Neural-network predictions

film of TiIr$_{3}$(100) (Pm$\bar{3}$m) on GaAs(100) (F$\bar{4}$3m), fit 2 by ML-r2SCAN+rVV10 (remark: this method failed a lab check) => ideal work of separation 3.78 J m⁻²
film of MnTiO$_{3}$(01$\bar{1}$2) (R$\bar{3}$) on NaCl(100) (Fm$\bar{3}$m) by ML-r2SCAN+rVV10 (remark: this method failed a lab check) => ideal work of separation 0.69 J m⁻²
Fm-3m Rb2S(110) on I4/mmm CaO2(001) by ML-r2SCAN+rVV10 (remark: this method failed a lab check) => ideal work of separation 0.45 J m⁻²
film of Cu$_{2}$ZnSnSe$_{4}$(100) (I$\bar{4}$) on ZnTe(110) (F$\bar{4}$3m) by ML-r2SCAN+rVV10 (remark: this method failed a lab check) => ideal work of separation 0.66 J m⁻²
film of ZrIr$_{3}$(111) (Pm$\bar{3}$m) on Cr$_{2}$AlC(0001) (P6$_{3}$/mmc) by ML-r2SCAN+rVV10 (remark: this method failed a lab check) => ideal work of separation 5.87 J m⁻²
film of GeS(100) (Pnma) on BiO$_{2}$(100) (C2/c) by ML-r2SCAN+rVV10 (remark: this method failed a lab check) => ideal work of separation 0.57 J m⁻²
film of YF$_{3}$(010) (Pnma) on Cu$_{6}$Sn$_{5}$(100) (C2/c) by ML-r2SCAN+rVV10 (remark: this method failed a lab check) => ideal work of separation 0.39 J m⁻²
film of SrGa$_{4}$(101) (I4/mmm) on Ta$_{2}$C(01$\bar{1}$1) (P$\bar{3}$m1) by ML-r2SCAN+rVV10 (remark: this method failed a lab check) => ideal work of separation 2.53 J m⁻²
film of SrCl$_{2}$(111) (Fm$\bar{3}$m) on CaF$_{2}$(110) (Fm$\bar{3}$m) by ML-r2SCAN+rVV10 (remark: this method failed a lab check) => ideal work of separation 0.48 J m⁻²
film of MgAg(110) (Pm$\bar{3}$m) on ErSb(100) (Fm$\bar{3}$m) by ML-r2SCAN+rVV10 (remark: this method failed a lab check) => ideal work of separation 1.15 J m⁻²
film of Sr$_{2}$Si(100) (Pnma) on ScGe$_{2}$(010) (Cmcm), fit 2 by ML-r2SCAN+rVV10 (remark: this method failed a lab check) => ideal work of separation 1.84 J m⁻²
film of Cu$_{3}$Sn(001) (Pmmn) on TiPtGe(100) (F$\bar{4}$3m) by ML-r2SCAN+rVV10 (remark: this method failed a lab check) => ideal work of separation 2.32 J m⁻²
film of Ag$_{2}$BaGeS$_{4}$(001) (I$\bar{4}$2m) on CdF$_{2}$(110) (Fm$\bar{3}$m), fit 2 by ML-r2SCAN+rVV10 (remark: this method failed a lab check) => ideal work of separation 0.67 J m⁻²
film of BaMgF$_{4}$(010) (Cmc2$_{1}$) on ZrIr$_{3}$(100) (Pm$\bar{3}$m) by ML-r2SCAN+rVV10 (remark: this method failed a lab check) => ideal work of separation 1.04 J m⁻²
P4/mmm Sr2Nb5O9(001) on P4/nmm BiOF(001) by ML-r2SCAN+rVV10 (remark: this method failed a lab check) => ideal work of separation 1.11 J m⁻²
film of CaCrO$_{4}$(100) (I4$_{1}$/amd) on LaAlO$_{3}$(11$\bar{2}$0) (R$\bar{3}$c) by ML-r2SCAN+rVV10 (remark: this method failed a lab check) => ideal work of separation 1.29 J m⁻²
film of Hf(0001) (P6$_{3}$/mmc) on Ca$_{2}$Ge(101) (Pnma) by ML-r2SCAN+rVV10 (remark: this method failed a lab check) => ideal work of separation 2.01 J m⁻²
film of YGa$_{2}$(10$\bar{1}$1) (P6/mmm) on Sr$_{2}$PdO$_{3}$(001) (Immm) by ML-r2SCAN+rVV10 (remark: this method failed a lab check) => ideal work of separation 1.09 J m⁻²
film of AlInN$_{2}$(010) (Pmc2$_{1}$) [wurtzite (10-10)] on NdMg$_{2}$(111) (Fd$\bar{3}$m) by ML-r2SCAN+rVV10 (remark: this method failed a lab check) => ideal work of separation 2.88 J m⁻²
film of Pr(0001) (P6$_{3}$/mmc) on PdS(110) (P4$_{2}$/m), fit 2 by ML-r2SCAN+rVV10 (remark: this method failed a lab check) => ideal work of separation 3.40 J m⁻²
Pm-3m NdCd(100) on Fm-3m Au(111) by ML-r2SCAN+rVV10 (remark: this method failed a lab check) => ideal work of separation 3.16 J m⁻²
P-421m BaS3(101) on P63/mmc InGaO3(0001) by ML-r2SCAN+rVV10 (remark: this method failed a lab check) => ideal work of separation 0.73 J m⁻²
film of MgSiAs$_{2}$(110) (I$\bar{4}$2d) on MoTe$_{2}$(0001) (P6$_{3}$/mmc) by ML-r2SCAN+rVV10 (remark: this method failed a lab check) => ideal work of separation 0.27 J m⁻²
film of SrPd$_{2}$(111) (Fd$\bar{3}$m) on Si$_{3}$Ge(110) (P$\bar{4}$m2) [diamond structure (100)] by ML-r2SCAN+rVV10 (remark: this method failed a lab check) => ideal work of separation 2.33 J m⁻²
film of Cu$_{3}$NbS$_{4}$(110) (P$\bar{4}$3m) on Si$_{2}$CN$_{4}$(100) (Aea2) by ML-r2SCAN+rVV10 (remark: this method failed a lab check) => ideal work of separation 0.80 J m⁻²
film of CaAg(010) (Cmcm) on HfN(100) (Fm$\bar{3}$m) by ML-r2SCAN+rVV10 (remark: this method failed a lab check) => ideal work of separation 1.21 J m⁻²
film of B$_{2}$O$_{3}$(10$\bar{1}$1) (P3$_{1}$21) on BaAu$_{2}$O$_{4}$(112) (I4$_{1}$/a) by ML-r2SCAN+rVV10 (remark: this method failed a lab check) => ideal work of separation 1.37 J m⁻²
film of K$_{2}$Te(110) (Fm$\bar{3}$m) on BiVO$_{4}$(010) (C2/c) by ML-r2SCAN+rVV10 (remark: this method failed a lab check) => ideal work of separation 0.69 J m⁻²
film of IrF$_{3}$(01$\bar{1}$2) (R$\bar{3}$c) on LaRhO$_{3}$(110) (Pnma) by ML-r2SCAN+rVV10 (remark: this method failed a lab check) => ideal work of separation 2.46 J m⁻²
film of Ba$_{2}$HfS$_{4}$(001) (I4/mmm) on KBr(100) (Fm$\bar{3}$m) by ML-r2SCAN+rVV10 (remark: this method failed a lab check) => ideal work of separation 0.36 J m⁻²
P21/c TaON(100) on Fm-3m Pd(111) by ML-r2SCAN+rVV10 (remark: this method failed a lab check) => ideal work of separation 1.92 J m⁻²
film of KTaO$_{3}$(100) (Pm$\bar{3}$m) on LaSeF(0001) (P6$_{3}$/mmc) by ML-r2SCAN+rVV10 (remark: this method failed a lab check) => ideal work of separation 0.92 J m⁻²